Estimates for ideal, clean interfaces

At the surrogate r²SCAN+rVV10 level, the PdCoO2(01-15) [R-3m]/Ti3SiC2(0001) [P63/mmc] interface shows a work of separation per unit area of 5.1 J/m^2.